Example 2.3. Rh3ErCa4O10 has an ML-estimated linear thermal expansion coefficient of 13.4 ×10⁻⁶ K⁻¹.
Example 2.3. MgSeO4 has an ML-estimated linear thermal expansion coefficient of 15.1 ×10⁻⁶ K⁻¹.
Example 2.3. Ti7Se8 has an ML-estimated linear thermal expansion coefficient of 17.4 ×10⁻⁶ K⁻¹.
Example 2.3. GaRhZrO has an ML-estimated linear thermal expansion coefficient of 7.6 ×10⁻⁶ K⁻¹.
Example 2.3. Ni0.23Co0.77Cr2O4 has an ML-estimated linear thermal expansion coefficient of 9.7 ×10⁻⁶ K⁻¹.
Example 2.3. GeC (P63mc) has an ML-estimated linear thermal expansion coefficient of 0.4 ×10⁻⁶ K⁻¹.
Example 2.3. P3Pb (Pm-3n) has an ML-estimated linear thermal expansion coefficient of 11.5 ×10⁻⁶ K⁻¹.
Example 2.3. Fe0.37Mn0.63 has an ML-estimated linear thermal expansion coefficient of 18.6 ×10⁻⁶ K⁻¹.
Example 2.3. Al3C2 has an ML-estimated linear thermal expansion coefficient of 7.3 ×10⁻⁶ K⁻¹.